* LuSe bilayer: ML-r2SCAN+rVV10 (remark: this method failed a lab check) work of separation W_sep 0.404 J m-2
* WSe2 bilayer: ML-r2SCAN+rVV10 (remark: this method failed a lab check) work of separation W_sep 0.350 J m-2
* bilayer MgCl2 (space group 164): ML-r2SCAN+rVV10 (remark: this method failed a lab check) work of separation W_sep 0.168 J m-2
* bilayer Ta2CS2: ML-r2SCAN+rVV10 (remark: this method failed a lab check) work of separation W_sep 0.385 J m-2
* LuSeI bilayer: ML-r2SCAN+rVV10 (remark: this method failed a lab check) work of separation W_sep 0.223 J m-2
* bilayer SrBi2O4: ML-r2SCAN+rVV10 (remark: this method failed a lab check) work of separation W_sep 0.353 J m-2
* NbNiTe5 bilayer: ML-r2SCAN+rVV10 (remark: this method failed a lab check) work of separation W_sep 0.351 J m-2
* bilayer HgBi2S4: ML-r2SCAN+rVV10 (remark: this method failed a lab check) work of separation W_sep 0.501 J m-2
* LaAgP2Se6 bilayer: ML-r2SCAN+rVV10 (remark: this method failed a lab check) work of separation W_sep 0.261 J m-2
* Nb3IrS8 bilayer: ML-r2SCAN+rVV10 (remark: this method failed a lab check) work of separation W_sep 0.354 J m-2
* MgNi2 bilayer: ML-r2SCAN+rVV10 (remark: this method failed a lab check) work of separation W_sep 0.375 J m-2
* Lu2Se2O bilayer: ML-r2SCAN+rVV10 (remark: this method failed a lab check) work of separation W_sep 0.342 J m-2
* bilayer Ni3Si2O5(OH)4: ML-r2SCAN+rVV10 (remark: this method failed a lab check) work of separation W_sep 0.502 J m-2
* bilayer Ni(OH)2: ML-r2SCAN+rVV10 (remark: this method failed a lab check) work of separation W_sep 0.643 J m-2
* PI3 bilayer: ML-r2SCAN+rVV10 (remark: this method failed a lab check) work of separation W_sep 0.202 J m-2
* V2PdSe6 bilayer: ML-r2SCAN+rVV10 (remark: this method failed a lab check) work of separation W_sep 0.378 J m-2
* TiC4O2H4Cl2 bilayer: ML-r2SCAN+rVV10 (remark: this method failed a lab check) work of separation W_sep 0.216 J m-2
* TaRhTe4 bilayer: ML-r2SCAN+rVV10 (remark: this method failed a lab check) work of separation W_sep 0.356 J m-2
* MgSeO3 bilayer: ML-r2SCAN+rVV10 (remark: this method failed a lab check) work of separation W_sep 0.324 J m-2
* TaOCl2 bilayer: ML-r2SCAN+rVV10 (remark: this method failed a lab check) work of separation W_sep 0.227 J m-2
* Sb2AsTe2 bilayer: ML-r2SCAN+rVV10 (remark: this method failed a lab check) work of separation W_sep 0.360 J m-2
* bilayer NbRuSe4: ML-r2SCAN+rVV10 (remark: this method failed a lab check) work of separation W_sep 0.371 J m-2
* NbBr2 bilayer: ML-r2SCAN+rVV10 (remark: this method failed a lab check) work of separation W_sep 0.231 J m-2
* PbO bilayer: ML-r2SCAN+rVV10 (remark: this method failed a lab check) work of separation W_sep 0.352 J m-2
* VIrTe4 bilayer: ML-r2SCAN+rVV10 (remark: this method failed a lab check) work of separation W_sep 0.413 J m-2
* LiNbCl6 bilayer: ML-r2SCAN+rVV10 (remark: this method failed a lab check) work of separation W_sep 0.215 J m-2
* TaNi2Te3 bilayer: ML-r2SCAN+rVV10 (remark: this method failed a lab check) work of separation W_sep 0.354 J m-2
* Zr2PS2 bilayer: ML-r2SCAN+rVV10 (remark: this method failed a lab check) work of separation W_sep 0.327 J m-2
* NbPdTe5 bilayer: ML-r2SCAN+rVV10 (remark: this method failed a lab check) work of separation W_sep 0.357 J m-2
* FeI2 bilayer: ML-r2SCAN+rVV10 (remark: this method failed a lab check) work of separation W_sep 0.216 J m-2
* bilayer HfSiP: ML-r2SCAN+rVV10 (remark: this method failed a lab check) work of separation W_sep 0.441 J m-2
* HfZrSe4 bilayer: ML-r2SCAN+rVV10 (remark: this method failed a lab check) work of separation W_sep 0.285 J m-2